Source of all values: a machine-learned model estimating the named method's output, not calculations or measurements. Some random noise has been added.

The entry for an extra Ag atom between lattice sites at the plane of contact between HfGa3 (relaxed from COD 1522705) and Si(110) (remark: an idealized interface) records the ML-estimated r2SCAN interfacial segregation energy as -2.2 eV.
In the case of the Te-on-Si substitution at the plane of contact between VRh (relaxed from COD 1523175) and Si(001) (remark: an idealized interface), the interfacial segregation energy (energy at the preferred interface site, taking the semiconductor interior as zero) from ML-estimated r2SCAN is -1.8 eV.
The association energy (energy released on pairing, with all species neutral) obtained with ML-estimated HSE06 for monoclinic HfO2 with one Zr atom in an interstitial position sitting right next to S occupying one O site is 0.5 eV.
As for InGaAs2 containing the Sb_Ga substitutional defect and the V_In defect as nearest neighbours, the pair binding energy (neutral charge states, negative if unbound) with ML-estimated HSE06 comes out at 1.8 eV.
The ML-estimated HSE06 value of the pair binding energy for a defect pair in silicon with substitutional In on the Si site next to a substitutional Cd atom (remark: all defects neutral) is 0.44 eV.
With ML-estimated HSE06, the defect-pair binding energy (all species neutral, positive for attraction) for a single Fe atom replacing Mo immediately neighbouring Se substituting for S in bulk 2H-MoS2 is about 0.4 eV.
Based on ML-estimated r2SCAN+rVV10, the relaxed adhesion energy (work per area to split the interface, minimized over which surface keeps the impurity) for B-ended aluminium diboride-type VB2(0001) covered first with 1.9 atoms of Cl per square nanometre and then with Ir(111) (remark: this method has passed no lab check, and failed one on pairs that react) is estimated at 1.9 J/m².
The defect-defect binding energy obtained with ML-estimated HSE06 for the nearest-neighbour pair of the Se_O substitutional defect and an empty O lattice site in ZnO (P63mc) (remark: all defects neutral) is 0.1 eV.
With ML-estimated r2SCAN, the energy of segregation (dopant at the optimal interface site minus dopant in the semiconductor) for Sb substituting for Si at the buried interface of ZrGe (FeB type)-covered Si(001) (remark: an idealized interface) is about -1.06 eV.
